Estimated by a model fitted to DFT

Compound; System; Method; Binding energy E_b (energy cost of separating the pair) for Fermi energy at mid-gap [eV]
m-HfO2; (Cu_i + H_i) complex; estimated HSE06; 0.02